Neural-network predictions (not first-principles results)

Formula  Method  Remark  Work of separation [J/m2]
RhSi (100) deposited on CsPbF<sub>3</sub> (100)  ML-r2SCAN+rVV10  this method failed a lab check  0.70
orthorhombic LaCrO3(110)/cubic CaF2(111)  ML-r2SCAN+rVV10  this method failed a lab check  1.05
FePt (101) deposited on BiO<sub>2</sub> (100)  ML-r2SCAN+rVV10  this method failed a lab check  1.81
Fm-3m NaH(100) on Fd-3m Si(110)  ML-r2SCAN+rVV10  this method failed a lab check  0.71
MgB<sub>4</sub> (101) deposited on Bi<sub>2</sub>MgO<sub>6</sub> (101)  ML-r2SCAN+rVV10  this method failed a lab check  5.12
Li (111) deposited on Cu (111)  ML-r2SCAN+rVV10  this method failed a lab check  2.04
R-3m Y2C(0001) on P63mc PbI2(0001) [4H polytype]  ML-r2SCAN+rVV10  this method failed a lab check  1.53
NiAl (110) deposited on Bi<sub>2</sub>Se<sub>3</sub> (0001)  ML-r2SCAN+rVV10  this method failed a lab check  0.73
TaNi<sub>2</sub> (001) deposited on SrCaGe (001)  ML-r2SCAN+rVV10  this method failed a lab check  2.26
CoS<sub>2</sub> (100) deposited on AlGaN<sub>2</sub> (100) [wurtzite (11-20)]  ML-r2SCAN+rVV10  this method failed a lab check  1.52
GaSb (100) deposited on Ba<sub>3</sub>In<sub>2</sub>O<sub>6</sub> (001)  ML-r2SCAN+rVV10  this method failed a lab check  0.91
Pd<sub>7</sub>Se<sub>2</sub> (001) deposited on Ba<sub>2</sub>TiSi<sub>2</sub>O<sub>8</sub> (100)  ML-r2SCAN+rVV10  this method failed a lab check  0.88